Surrogate-model predictions

ML-r²SCAN+rVV10 predicts that BaAg₂(011) grown on KBr(100) (remark: this method failed a lab check: work of separation) has a work of separation of 0.4 J/m².

ML-r²SCAN+rVV10 predicts that ZnCr₂O₄(100) grown on Ba₂In₂O₅(100) has a work of separation of 3.49 J/m².

ML-r²SCAN+rVV10 predicts that TlInS₂(0001) grown on SrTiO₃(100) has a work of separation of 0.3 J/m².

ML-r²SCAN+rVV10 predicts that CdP₂(100) grown on BiO₂(100) has a work of separation of 1.81 J/m².

ML-r²SCAN+rVV10 gives TaC(100) grown on AgI(110) (remark: this method failed a lab check: work of separation) a work of separation of 0.75 J/m².

ML-r²SCAN+rVV10 predicts that I-42d AgGaTe2(101) on Fm-3m KBr(110) has a work of separation of 0.24 J/m².

ML-r²SCAN+rVV10 gives LaLuO₃(100) grown on BaO(100) a work of separation of 0.85 J/m².

ML-r²SCAN+rVV10 predicts that Cmcm YSi(111) on Fm-3m Rb2S(110) (remark: this method failed a lab check: work of separation) has a work of separation of 0.71 J/m².

ML-r²SCAN+rVV10 gives Ag(100) grown on IrSi(101) a work of separation of 2.38 J/m².

ML-r²SCAN+rVV10 predicts that cubic C(100) grown on CaO(100) has a work of separation of 0.77 J/m².

ML-r²SCAN+rVV10 predicts that ZnSnP₂(110) grown on Sb₂Se₃(100) has a work of separation of 0.39 J/m².

ML-r²SCAN+rVV10 predicts that A15 W(100) grown on LaPb₃(100) has a work of separation of 3.09 J/m².